A fitted model's guesses for real and hypothetical materials (not first-principles results):

At the ML-r2SCAN meta-GGA level, Mg3RhV2Sn3 (#189) shows a ħω_p (max) of 2.45 eV.
At the ML-r2SCAN+rVV10 level, BaLa12Sb5Te6As3 (C2/m) shows a mean atomic volume of 34.3 Å3/atom.
At the ML-r2SCAN meta-GGA level, Mg5TiVGa2Rh6 (#14) shows an elastic stiffness C11 of 230 GPa.
According to ML-HSE06 hybrid DFT, KCu2AsS4 (I-42m) has an estimated Eg (direct) of 2.00 eV.
According to ML-r2SCAN+U, Y2CrRuO7 (#74) has a relative change in magnetic moment per unit volumetric strain, (dM/M)/(dV/V) of 0.44.
At the ML-r2SCAN meta-GGA level, Ni5Rh6Ga (#71) shows a μ_0M_s of 0.682 T.
At the ML-r2SCAN meta-GGA level, Li2SiO3 (Cmc21) shows a highest LO phonon frequency at Γ of 1125 cm⁻¹.
According to ML-HSE06 + spin-orbit coupling, an In0.0625Al0.8125Ga0.125As/In0.5Al0.3125Ga0.1875As heterostructure (substrate: InP(001)) has an estimated band gap Eg of In0.5Al0.3125Ga0.1875As of 1.09 eV.
At the ML-r2SCAN meta-GGA level, Mg2Zr3ZnAgPd9 (#8) shows a Fermi velocity vF (rms) of 4.23 ×10⁵ m/s.
According to ML-r2SCAN+rVV10, BiScO2 (#194) has a density of states at the Fermi level of 0.121 per eV per atom.
According to ML-r2SCAN meta-GGA, Co5Al (I-43m) has a Re εr at 633 nm wavelength of -8.5.
According to ML-r2SCAN meta-GGA, Mn2AlCr3S8 (R-3m) (at 300 K) has a phonon frequency below which 90% of the heat is carried of 156 cm⁻¹.
According to ML-HSE06 hybrid DFT, NH4YCl4 (#88) has an estimated Eg (direct) of 6.07 eV.
According to ML-r2SCAN+U, Fr2KVF6 (#166) has a Poisson's ratio of 0.305.
At the ML-r2SCAN meta-GGA level, Ta5Mo2 (#12) shows a negative of the ratio of the real to the imaginary part of the permittivity at 633 nm of 0.06.
According to ML-r2SCAN+U, CdCrTeO6 (#149) has a lower limit of lattice thermal conductivity of 1.26 W/m-K.